Values estimated by a neural network for real and hypothetical materials.

Crystal	Symmetry	Case	Method	Remark	Result
SrLi4Cu4	I4/m	-	ML-r2SCAN	-	incompressibility 39 GPa
B6O18Sr7Zr	R-3	Dy replacing Sr	ML-r2SCAN with HSE06 band edges	further charges may be stable; 4f levels left out	ε(+/0) − Ev 4.7 eV
CaPt3Ir	P4/nmm	-	ML-PBEsol with spin–orbit coupling	-	electron-phonon resistivity at 300 K 34 μΩ-cm
NaTa0.5Sb0.5O3/Ca0.5Pb0.5SnO3 on Y0.5Bi0.5ScO3(001)	-	-	an ML model of a dielectric-dependent hybrid with spin–orbit coupling	this method failed a lab check	barrier height for electrons going from the first layer to the second layer -0.3 eV
ScCoRuP2 (scandium cobalt ruthenium phosphide)	I-4m2	neutral Sc monovacancy, Sc-rich	ML-r2SCAN	-	E_form 3.1 eV
crystalline Hf3WC4 gate on a-SiO2	-	-	ML-r2SCAN	a learned potential made the glass; this method failed a lab check	effective metal work function 3.8 eV
amorphous Sb96Al4 oxynitride with 16% N	-	-	ML-HSE06	a learned potential made the glass	predicted energy gap including band tails 2.9 eV
LiInSe2	Pna21	Ni on Li's site	ML-r2SCAN+rVV10 with HSE06 band edges	further charges may be stable	ε(+/0) − Ev 1.5 eV